{"formula": "YScN3", "sg": "P1", "xc": "ML-r2SCAN", "isotope-pure κph at room temperature, averaged over directions (BTE, r2SCAN) [W/mK]": 8}
{"formula": "(112) TaGa surface", "sg": "Cmcm, No. 63", "xc": "ML-r2SCAN", "vacuum work function [eV]": 4.5}
{"formula": "K₃Rb₂AlGe₂S₈", "sg": "C2, No. 5", "xc": "ML-r2SCAN", "isotope-pure κph at room temperature, averaged over directions (BTE, r2SCAN) [W/mK]": 0.4}
{"formula": "interface between Tc₃W and a-HfO₂", "xc": "ML-r2SCAN", "remark": "a learned potential made the glass; this method failed a lab check", "eWF [eV]": 4.0}